Compound & Space group & Theory & Remark & Result \\
\hline
FeRhO$_{6}$S & P3m1, #156 & ML-r2SCAN+U & - & estimated band gap E$_{g}$ 1.00 eV \\
Ru$_{2}$Nb$_{3}$V$_{3}$ & Immm, #71 & ML-r2SCAN & - & unscreened plasma frequency 5.20 eV \\
NaTa$_{0.25}$Nb$_{0.75}$O$_{3}$/Ba$_{0.5}$Pb$_{0.5}$HfO$_{3}$ interface grown on Y$_{0.5}$Bi$_{0.5}$ScO$_{3}$(001) & - & an ML model of a dielectric-dependent hybrid+SOC & this method failed a lab check & conduction band offset (second layer relative to the first layer) 1.16 eV \\
F-43m CdSe(110) on P43212 ZnP2(001), fit 2 & - & ML-r2SCAN+rVV10 with HSE06 band edges & - & valence band offset (film relative to the substrate) -0.45 eV \\
InFeCu$_5$Ge$_3$O$_{14}$ & P2$_1$/c & ML-r2SCAN+U & - & conduction-band effective mass 17.7 m_e \\
Au (111)/PtSi (011) interface & - & ML-r2SCAN+rVV10 & this method failed a lab check & work of separation 2.27 J m⁻² \\
Co$_{2}$O$_{4}$C & P2$_{1}$2$_{1}$2$_{1}$, #19 & ML-r2SCAN & - & high-frequency relative permittivity 4.05 \\
a-Ti$_{0.9}$Mg$_{0.1}$O$_{1.9}$/InSb & - & ML-r2SCAN with hybrid band edges & a learned potential made the glass; this method failed a lab check & conduction band offset (insulator relative to the semiconductor) 1.79 eV \\
Sc$_{3}$Hf$_{2}$Ge$_{3}$ & P6$_{3}$/mcm, #193 & ML-r2SCAN & - & estimated band gap E$_{g}$ 0.00 eV \\
a-SiO$_{2}$/a-HfO$_{2}$ interface with Pa–Ti oxide interlayer (cation ratio 75:25) & - & ML-r2SCAN & a learned potential made the glass; this method failed a lab check; the HfO2 is largely crystalline & ΔVt -0.179 V \\
Hg0.0625Cd0.9375S/In0.5625Al0.4375As0.75Sb0.25 on GaP(001) & - & ML-HSE06+SOC & this method failed a lab check & valence band offset (first layer relative to the second layer) -1.70 eV \\
V$_{3}$AgO$_{8}$ & C2/m, #12 & ML-HSE06 & - & high-frequency relative permittivity 5.18 \\